A fitted model's guesses for possibly hypothetical materials (not simulated directly).

TiN(001) bonded to C-terminated Ti$_3$AlC(001)
functional: ML-r2SCAN+rVV10
remark: this method failed a lab check
work of separation: 2.18 J/m²